Formula, Space group, Functional, Abbe coefficient
U3CdNa4N8, R-3m, ML-r2SCAN shifted to the HSE06 gap, 9.7